Estimates for ideal, clean interfaces

Y₂BiO₂(103) on Cu₃Al(100) / estimated r²SCAN+rVV10 / work of separation 1.5 J/m²
ZrTe(10-10) on Ni₃Sn₄(001) / estimated r²SCAN+rVV10 / work of separation 0.9 J/m²
NbIr₃(100) on NiSi(001) / estimated r²SCAN+rVV10 / work of separation 4.6 J/m²
CuPd(110)/pseudobrookite-type Ta₃N₅(110) interface / estimated r²SCAN+rVV10 (remark: this method failed its lab check) / work of separation 1.8 J/m²
In(101) on Ga₂AsP(001) [zincblende (100)] / estimated r²SCAN+rVV10 (remark: this method failed a lab check: work of separation) / work of separation 1.1 J/m²
ε-GaSe(0001) on YI₃(0001) / estimated r²SCAN+rVV10 / work of separation 0.2 J/m²
I4/m Zr5Te4(100) on Pnma Ru2Si(010) / estimated r²SCAN+rVV10 / work of separation 2.2 J/m²
P6222 NbGe2(10-11) on Cmcm ZrSi2(021) / estimated r²SCAN+rVV10 / work of separation 2.6 J/m²
TaP(001) on BaS₃(001) / estimated r²SCAN+rVV10 (remark: this method failed a lab check: work of separation) / work of separation 3.1 J/m²
PtGe(001) on K₃OI(100) / estimated r²SCAN+rVV10 (remark: this method failed a lab check: work of separation) / work of separation 1.6 J/m²
YIr₂(110) on CaZnF₄(001) / estimated r²SCAN+rVV10 (remark: this method failed a lab check: work of separation) / work of separation 2.1 J/m²
IrSi(101) on CuGaS₂(110) / estimated r²SCAN+rVV10 (remark: this method failed a lab check: work of separation) / work of separation 1.2 J/m²
monoclinic Al₂O₃(100) on RuS₂(100) / estimated r²SCAN+rVV10 / work of separation 0.5 J/m²
Fm-3m LaSe(100) on Fm-3m Ca(100) / estimated r²SCAN+rVV10 / work of separation 0.7 J/m²
RuAl(100) on YCuS₂(100) / estimated r²SCAN+rVV10 (remark: this method failed a lab check: work of separation) / work of separation 2.6 J/m²
Ag(001)/sinoite-type Si₂N₂O(110) interface / estimated r²SCAN+rVV10 (remark: this method failed its lab check) / work of separation 1.2 J/m²
TmIn₃(110) on NdPt₂(110) / estimated r²SCAN+rVV10 / work of separation 2.9 J/m²
AlB₂(0001) on Hf₅Ge₃(0001) / estimated r²SCAN+rVV10 / work of separation 3.6 J/m²
Ca₂SnO₄(010) on Bi₂O₂Se(101) / estimated r²SCAN+rVV10 / work of separation 0.9 J/m²
Ir(001)/M′-fergusonite-type YTaO₄(010) interface / estimated r²SCAN+rVV10 (remark: this method failed a lab check: a work of adhesion's change between two substrates) / work of separation 1.1 J/m²
Mg₃NF₃(100) on BaH₂(001) / estimated r²SCAN+rVV10 / work of separation 0.8 J/m²
Mo₂C(101) on Ge₄As₂Te₇(0001) / estimated r²SCAN+rVV10 (remark: this method failed a lab check: work of separation) / work of separation 1.8 J/m²
Ag(001)/Re-ended rhenium diboride-type ReB₂(0001) interface / estimated r²SCAN+rVV10 (remark: this method has passed no lab check, and failed one on pairs that react) / work of separation 3 J/m²
P42/mnm RuO2(100) on F-43m BN(110) / estimated r²SCAN+rVV10 (remark: this method failed a lab check: work of separation) / work of separation 1.1 J/m²
Sr(0001) on Ag₂BaS₂(0001) / estimated r²SCAN+rVV10 (remark: this method failed a lab check: work of separation) / work of separation 1.3 J/m²
W(110)/C(001) (diamond type) interface / estimated r²SCAN+rVV10 (remark: this method failed its lab check) / work of separation 4.1 J/m²
Ir(111) on Ni2B(112) (CuAl2 structure) / estimated r²SCAN+rVV10 (remark: this method has passed no lab check, and failed one on pairs that react) / work of separation 4.5 J/m²
WB(001) on SrMg₂As₂(0001) / estimated r²SCAN+rVV10 (remark: this method failed a lab check: work of separation) / work of separation 1.3 J/m²
Nb₂Se(001) on CaZnF₄(101) / estimated r²SCAN+rVV10 (remark: this method failed a lab check: work of separation) / work of separation 0.8 J/m²
Ag(110) on Zr(10-11) / estimated r²SCAN+rVV10 / work of separation 2.9 J/m²
Au(100) on Pd(110) / estimated r²SCAN+rVV10 / work of separation 3 J/m²
K(110)/rock salt-type CaO(001) interface / estimated r²SCAN+rVV10 (remark: this method failed a lab check: a work of adhesion's change between two substrates) / work of separation 0.3 J/m²